ML-r2SCAN with HSE06 band edges gives Nb2Se3 on InGaP2(001) (remark: this method failed a lab check) an electron barrier height of 0.98 eV.
ML-r²SCAN predicts that a-Si0.71Ta0.17Y0.12O2.02 (remark: a learned potential made the glass) has a predicted Eg (with band tails) of 4.12 eV.
ML-r²SCAN predicts that La2MoO6 (space group C2/c) (remark: without LO-TO splitting) has a top zone-centre optical mode of 878 cm-1.
ML-r2SCAN+rVV10 predicts that NaCoO2 (space group P63/mmc) has a K0 of 166 GPa.
ML-r2SCAN+U predicts that TlCrF4 (space group C2/c) has a mh of 4.1 m_0.
ML-r²SCAN predicts that the rhombohedral Li2YScC2(11-20) surface (space group R3m, no. 160) has an ionisation energy of 2.86 eV.
ML-r2SCAN with hybrid band edges gives amorphous Ti0.9Ho0.1O1.67N0.19 on Si (remark: a learned potential made the glass; this method failed a lab check; 4f levels left out) a conduction band discontinuity (Ti0.9Ho0.1O1.67N0.19 minus Si) of 0.02 eV.
ML-HSE06 with spin–orbit coupling predicts that the Ga0.875Al0.125As/In0.125Al0.625Ga0.25As0.375P0.625 heterojunction on GaAs(001) (remark: this method failed a lab check) has a conduction band offset of In0.125Al0.625Ga0.25As0.375P0.625 with respect to Al0.125Ga0.875As of -0.02 eV.
ML-r2SCAN+rVV10 predicts that triclinic C17H20TaNS (space group P-1, no. 2) has an electron band mass of 9.0 m_0.
ML-r2SCAN+D4 predicts that triclinic HfGeTe3 (space group P1, no. 1) has a Tr(κL)/3 of the isotopically pure material at room temperature (BTE, r2SCAN functional) of 2.41 W m⁻¹ K⁻¹.
ML-r²SCAN predicts that the monoclinic ordered Ga0.5Al1.5O3(110) surface (space group C2/m, no. 12) has an ionisation energy of 7.32 eV.
ML-r2SCAN+rVV10 gives F-43m ZnS(100) on P-3m1 Ba5Ta4O15(0001) (remark: this method failed a lab check) a work of separation W_sep of 0.78 J m-2.
an ML model of a dielectric-dependent hybrid with spin–orbit coupling predicts that the β-Ga0.75Al1.25O3/β-Al0.5In0.25Ga1.25O3 heterojunction on β-AlIn0.25Ga0.75O3(−201) (remark: this method failed a lab check) has a conduction band offset of β-Al0.5In0.25Ga1.25O3 with respect to β-Al1.25Ga0.75O3 of -0.76 eV.
ML-r²SCAN gives monoclinic Ag3Au6Zn (space group P21/m, no. 11) an electrical resistivity at 300 K of 5.8 μΩ·cm.
ML-r²SCAN predicts that amorphous SiO2/HfO2 with an oxide layer of 50% Al and 50% In (remark: a learned potential made the glass; this method failed a lab check; the HfO2 is largely crystalline) has a Vt shift of -0.015 V.
ML-r²SCAN predicts that a neutral N vacancy in La4CrMoN8 (space group R-3m) (N-rich) has a formation energy of 0.58 eV.
ML-r²SCAN predicts that WIr3 on AlGaSb2(001) has an interfacial energy of 0.82 J m-2.
ML-GGA-PBEsol predicts that the (101) surface of Rh2Se (space group Pnma) has an electron work function of 4.86 eV.
ML-r2SCAN with HSE06 band edges gives a V_Mg center in rhombohedral MgThO3 (space group R-3, no. 148) (in the growth that favours it most) (remark: further charges may be stable) a defect formation enthalpy with the Fermi energy at midgap of 0.16 eV.
ML-r²SCAN predicts that rhombohedral Ca4IrO6 (space group R-3c, no. 167) has a K0 of 119 GPa.
ML-r2SCAN on a learned potential's paths predicts that Li_i diffusion in rhombohedral Li8TaNb7O24 (space group R3, no. 146) (ion charge: 1, path: the easiest) has a migration barrier Em of 0.85 eV.
ML-r2SCAN+rVV10 gives amorphous silicon aluminum oxynitride (Al/(Si+Al) = 0.27, N/(N+O) = 0.37) (remark: a learned potential made the glass) a Young's modulus (Y) of 148 GPa.
ML-r2SCAN+rVV10 gives orthorhombic WMoTe2Se2 (space group Pmma, no. 51) a Tr(κL)/3 of the isotopically pure material at room temperature (BTE, r2SCAN functional) of 21.7 W m⁻¹ K⁻¹.
ML-HSE06 with spin–orbit coupling predicts that AlAs0.625Sb0.375/CdSe0.75Te0.25 on ZnTe(001) (remark: this method failed a lab check) has a valence band offset of AlAs0.625Sb0.375 with respect to CdSe0.75Te0.25 of 0.56 eV.
ML-r2SCAN+rVV10 gives triclinic NaIn2GeAs (space group P-1, no. 2) (temperature: 300) a Tr(κL)/3 of the isotopically pure material at room temperature (BTE, r2SCAN functional) of 1.51 W m⁻¹ K⁻¹.
ML-r²SCAN predicts that orthorhombic Sr3Ca3As4S12O4 (space group Cmc21, no. 36) has an electron band mass of 0.98 m_0.
ML-r²SCAN predicts that rhombohedral CaSr2Ag2Al7 (space group R-3m, no. 166) has a predicted bandgap energy of 0.00 eV.
an ML model of the study of adsorption in HSE06 (starting from r2SCAN+rVV10's structures) gives the tetragonal ordered Zr2Sn0.5Si0.5(210) surface (space group P4/mcc, no. 124) a HSE06 adsorption energy of O of -3.14 eV.
ML-HSE06 with spin–orbit coupling predicts that the InAs/AlSb0.75As0.25 heterojunction on InAs(110) (remark: this method failed a lab check) has a valence band offset of InAs with respect to AlAs0.25Sb0.75 of -0.12 eV.
ML-r²SCAN predicts that orthorhombic Mg2HgSeS2 (space group Cmc21, no. 36) has a clamped-ion permittivity ε∞ computed with the r2SCAN functional of 5.01.
ML-r2SCANh gives monoclinic Ca2HgO2Cl2 (space group C2/m, no. 12) an E_f of -2.34 eV per atom.
ML-r²SCAN gives NiZn2Al (space group P4/mmm) a K0 of 133 GPa.